Task: estimate the ML-r2SCAN result for rhombohedral YNiRh2Ga4 intermetallic in R-3m, rhombohedral.
Answer: hydrostatic bulk modulus 123 GPa

Q: What does ML-r2SCAN give for Zn2TaN3 in Cmc21?
A: The size of hydrostatic d is 1.02 pC/N.

Task: estimate the ML-r2SCAN result for tetragonal Zr5AgIn4 intermetallic in P4/mmm, tetragonal.
Answer: longitudinal sound speed 4.62 km/s

Task: estimate the ML-r2SCAN result for Mg7Cu3Ni14Ag5Au35 in P4/mmm.
Answer: reflectance (450 nm) 55.5 %

Q: What does ML-r2SCAN give for monoclinic Na2Er2B2WS10 in P2_1/c, monoclinic?
A: The electron polaron mass is 3.65 m_e.

Task: estimate the ML-r2SCAN+U result for OsRuPt2S8 in Cm.
Answer: net magnetic moment 0.000 μB/atom

Q: What does ML-r2SCAN+rVV10 give for cubic ErPo in Fm-3m, cubic?
A: The wavelength (dip in reflectance) is 490 nm.

Task: estimate the ML-HSE06+D3 result for monoclinic Sb2OSeS in P2_1/m, monoclinic.
Answer: volume 21.8 Å³/atom